ML estimates for known or invented materials (not calculations):

| Compound | Space group | System | Theory | Remark | Result |
|---|---|---|---|---|---|
| HfNbPt₆ | P4/mmm, no. 123 | - | ML-DFT-r2SCAN | - | B0 256 GPa |
| AsBa₆S₄ | Cmcm, no. 63 | - | ML-r2SCAN+rVV10 | - | E_form -2.08 eV/atom |
| (001) Ba₂BrInO₃ surface | P4/nmm, no. 129 | - | ML-DFT-r2SCAN | - | surface energy 0.05 J/m2 |
| FeGe4Te4O | P3m1 | - | ML-r2SCANh | - | ε(0) 41.0 |
| GaGdLi₂O₄ | P3̄m1, no. 164 | - | ML-DFT-r2SCAN | - | E_form -2.54 eV/atom |
| Ag₄InMg₉Y₄ | P2, no. 3 | - | ML-DFT-r2SCAN | - | rigidity modulus 23.3 GPa |
| Ru₂B₃/Si(110) Schottky junction, with interfacial In | - | - | ML-r2SCAN with HSE06 band edges | this method failed a lab check | ΦBn 0.51 eV |
| Zr₅₁Fe₂₅Ti₂₄ glass | - | - | ML-DFT-r2SCAN | a learned potential made the glass | density ρ 6.38 g/cc |
| LaRhO₃(110) grown on ZnGeN₂(010) | - | - | ML-r2SCAN+rVV10 | this method failed a lab check | interface separation energy 1.98 J/m2 |
| NOSc₃Se₂ | C2/m, no. 12 | nitrogen-on-selenium antisite | ML-r2SCAN with HSE06 band edges | further charges may be stable | transition level ε(-/0) measured from the VBM 0.35 eV |
| AgGeS₃Sc | I4̄m2, no. 119 | - | ML-r2SCAN and r2SCAN+rVV10 | - | ε(0) 36.4 |
| (010) C₂PbSnV₄ surface | Pc, no. 7 | - | ML-RPBE | - | ΔE_OH* (RPBE) -1.00 eV |
| a-Al₀.₈La₀.₂O₁.₅–InP interface | - | - | ML-r2SCAN with hybrid band edges | a learned potential made the glass; this method failed a lab check | ΔEc (Al₀.₈La₀.₂O₁.₅ relative to InP) 2.94 eV |
| As₄Br₄Cl₂Cs₃F₇O | P1, no. 1 | - | ML-DFT-r2SCAN | - | B0 8.4 GPa |
| Be₃Fe₂P₄ | C2/m, no. 12 | - | ML-r2SCAN+rVV10 | - | E_form -0.24 eV/atom |
| monolayer WSSe (Se side down)/Ir(100) | - | - | ML-r2SCAN+rVV10 with HSE06 band edges | this method failed a lab check | ΦBn 1.12 eV |
| amorphous Si₀.₃₅Al₀.₃₃Mg₀.₁₆B₀.₁₆O₁.₄₁₁N₀.₁₂₃ | - | - | ML-r2SCAN+rVV10 | a learned potential made the glass | formation energy E_f -2.81 eV/atom |
| amorphous La57Ta27As16 oxide | - | - | ML-DFT-r2SCAN | a learned potential made the glass | energy of formation -3.23 eV/atom |
| Ge₃Hg₂Li₆MgO₁₂ | P1, no. 1 | - | ML-DFT-r2SCAN | without LO-TO splitting | ω_max(Γ) 774 cm-1 |
| Mg2Ga2O5 | C2/m | - | ML-DFT-r2SCAN | - | ε(0) 10.7 |
| (211) CuF₆In surface | Fm3̄m, no. 225 | from the bulk band edges | ML-DFT-HSE06 | - | ionization potential 11.24 eV |
| In0.625Ga0.375As/Hg0.125Zn0.5Cd0.375Se on In0.375Al0.625As(001) | - | - | ML-HSE06 + spin-orbit coupling | this method failed a lab check | conduction band lineup (Hg₀.₁₂₅Zn₀.₅Cd₀.₃₇₅Se measured from In₀.₆₂₅Ga₀.₃₇₅As) 0.15 eV |
| RbCsHgF6 | P312 | - | ML-DFT-r2SCAN | - | effective mass of electrons 22.9 m0 |
| Au2Fe9As | P4/mmm | - | ML-DFT-r2SCAN | - | E_form 0.04 eV/atom |
| amorphous Ga₉As₅₆Se₅S₃₀ | - | - | an ML model of a learned potential | - | density ρ 3.92 g/cc |
| amorphous Ta70Si30 oxynitride with 47% N | - | - | ML-DFT-r2SCAN | a learned potential made the glass | static dielectric constant 18.0 |
| (101) CuHfTe₃Tl surface | P2₁/m, no. 11 | - | ML-DFT-r2SCAN | - | surface energy 0.19 J/m2 |
| Cl₆CsRbZr | P3̄1c, no. 163 | - | ML-DFT-HSE06 | - | predicted energy gap 5.29 eV |
| BCaGaO₄ | Ccc2, no. 37 | magnesium atom occupying a gallium lattice site, in the growth limit that most favours this defect | ML-r2SCAN with HSE06 band edges | further charges may be stable | formation energy (EF = Eg/2) 1.32 eV |
| bilayer Nb3RhSe8 | - | - | ML-r2SCAN+rVV10 | this method failed a lab check | separation work 0.356 J/m2 |
| As₅Cs₃Hg₅K₂O₂₀ | P1̄, no. 2 | - | ML-DFT-r2SCAN | - | rigidity modulus 13.2 GPa |
| amorphous Sb₂₆Te₃₁S₄₃ | - | - | ML-r2SCAN with HSE06's shift | a learned potential made the glass; this method failed a lab check | predicted optical band gap (Tauc) 0.89 eV |